Estimated by a model fitted to DFT

θ-Al2O3, Mn on Al moving with a neighbouring V_Al with charge -3 by estimated HSE06 → kinetic barrier to long-range diffusion 2.57 eV